Values estimated by a neural network for real and hypothetical materials

Nb3Au2/β-Ga2O3(100) contact by ML-r2SCAN with HSE06 band edges (remark: this method failed a lab check) => electron Schottky barrier 0.35 eV
Sn4As3 on Si(001) by ML-r2SCAN with HSE06 band edges (remark: this method failed a lab check) => electron Schottky barrier 0.44 eV
ScAs/α-Ga2O3(0001) contact by ML-r2SCAN with HSE06 band edges (remark: this method failed a lab check) => electron Schottky barrier 0.41 eV
Zr3Cu4Si2/α-Ga2O3(0001) contact by ML-r2SCAN with HSE06 band edges (remark: this method failed a lab check) => electron Schottky barrier 0.13 eV
Ta3Au/AlGaN2(0001) contact by ML-r2SCAN with HSE06 band edges (remark: this method failed a lab check) => electron Schottky barrier 0.90 eV
ErH2 on AlGaAs2(001) by ML-r2SCAN with HSE06 band edges (remark: this method failed a lab check; 4f levels left out) => electron Schottky barrier 0.56 eV
Ga/c-BN(001) contact by ML-r2SCAN with HSE06 band edges (remark: this method failed a lab check) => electron Schottky barrier 3.12 eV
Rh3Te2 on InP(001) by ML-r2SCAN with HSE06 band edges (remark: this method failed a lab check) => electron Schottky barrier 0.45 eV
Sc5Pb3/AlN(10-10) contact by ML-r2SCAN with HSE06 band edges (remark: this method failed a lab check) => electron Schottky barrier 2.25 eV
Hf2Ga3/Ge(110) contact by ML-r2SCAN with HSE06 band edges (remark: this method failed a lab check) => electron Schottky barrier 0.49 eV
CaAu5/AlGaAs2(001) contact by ML-r2SCAN with HSE06 band edges (remark: this method failed a lab check) => electron Schottky barrier 0.85 eV
Zr2Ag/diamond(001) contact by ML-r2SCAN with HSE06 band edges (remark: this method failed a lab check) => electron Schottky barrier 4.00 eV